Machine-learning estimates, not calculations

Pm-3m ZrRh3(111) on R-3m B6O(0001)
functional: ML-predicted r2SCAN+rVV10
remark: this method failed a lab check: work of separation
W_sep: 4.73 J/m2

cubic Co2MnAl(100) on tetragonal Cu2WS4(001)
functional: ML-predicted r2SCAN+rVV10
remark: this method failed a lab check: work of separation
W_sep: 1.47 J/m2

cubic Li(100) on hexagonal C(0001)
functional: ML-predicted r2SCAN+rVV10
W_sep: 0.75 J/m2

tetragonal Ti4O5(100) on cubic HfRu(100)
functional: ML-predicted r2SCAN+rVV10
W_sep: 3.55 J/m2

TaN(10-11) (P-62m) on rhombohedral RbNdO2(10-14)
functional: ML-predicted r2SCAN+rVV10
remark: this method failed a lab check: work of separation
W_sep: 1.11 J/m2

tetragonal NbIr(101) on rhombohedral AlF3(10-11)
functional: ML-predicted r2SCAN+rVV10
remark: this method failed a lab check: work of separation
W_sep: 0.97 J/m2

orthorhombic CuSe2(010) on tetragonal Ti5Te4(100)
functional: ML-predicted r2SCAN+rVV10
W_sep: 1.05 J/m2

trigonal Ti2O(0001) on hexagonal Ti3AlC2(0001)
functional: ML-predicted r2SCAN+rVV10
W_sep: 4.42 J/m2

Y(0001)–FeB-type HfSi(111) interface
functional: ML-predicted r2SCAN+rVV10
remark: this method has passed no lab check, and failed one on pairs that react
W_sep: 2.72 J/m2

Im-3m Fe(110) on R-3m KYS2(10-14)
functional: ML-predicted r2SCAN+rVV10
remark: this method failed a lab check: work of separation
W_sep: 1.07 J/m2

cubic HoRh(110) on orthorhombic Co2Si(100)
functional: ML-predicted r2SCAN+rVV10
W_sep: 3.8 J/m2

hexagonal SrAgP(0001) on trigonal HfS2(0001)
functional: ML-predicted r2SCAN+rVV10
W_sep: 1.05 J/m2

cubic V3Sb(100) on tetragonal In(110)
functional: ML-predicted r2SCAN+rVV10
W_sep: 2.32 J/m2

Cu(001) on TiSi(210) (FeB structure)
functional: ML-predicted r2SCAN+rVV10
remark: this method has passed no lab check, and failed one on pairs that react
W_sep: 3.18 J/m2

tetragonal PdHg(110) on orthorhombic Co2Si(101)
functional: ML-predicted r2SCAN+rVV10
W_sep: 3.09 J/m2

P-6m2 ZrTe(10-10) on P21/m Bi2In4S9(001)
functional: ML-predicted r2SCAN+rVV10
remark: this method failed a lab check: work of separation
W_sep: 0.5 J/m2

rhombohedral MoB2(01-12) on rhombohedral Sr2NI(0001)
functional: ML-predicted r2SCAN+rVV10
remark: this method failed a lab check: work of separation
W_sep: 0.64 J/m2

P4/mmm MnAl(001) on Pm-3m LaPb3(100)
functional: ML-predicted r2SCAN+rVV10
W_sep: 2 J/m2

hexagonal K3Bi(0001) on hexagonal K3Sb(0001)
functional: ML-predicted r2SCAN+rVV10
W_sep: 0.51 J/m2

cubic NbN(100) on cubic LaAlO3(110)
functional: ML-predicted r2SCAN+rVV10
remark: this method failed a lab check: work of separation
W_sep: 1.82 J/m2

I4/mmm In(101) on I4/mmm Cs2HgO2(101)
functional: ML-predicted r2SCAN+rVV10
remark: this method failed a lab check: work of separation
W_sep: 0.53 J/m2

orthorhombic Cu2SnTe3(101) on cubic Na2Se(111)
functional: ML-predicted r2SCAN+rVV10
remark: this method failed a lab check: work of separation
W_sep: 0.27 J/m2

orthorhombic YGe(111) on hexagonal MoC(11-20)
functional: ML-predicted r2SCAN+rVV10
W_sep: 2.97 J/m2

hexagonal ZrTe(10-10) on trigonal La2O2S(01-11)
functional: ML-predicted r2SCAN+rVV10
remark: this method failed a lab check: work of separation
W_sep: 0.45 J/m2